* melt-quenched amorphous ZnO–SnO<sub>2</sub>–Bi<sub>2</sub>O<sub>3</sub>–Al<sub>2</sub>O<sub>3</sub> (68.9 mol% ZnO, 18.1 mol% SnO<sub>2</sub>, 9 mol% Bi<sub>2</sub>O<sub>3</sub>, 4 mol% Al<sub>2</sub>O<sub>3</sub>): ML-r²SCAN+rVV10 (remark: a learned potential made the glass) Young's modulus (Y) 87 GPa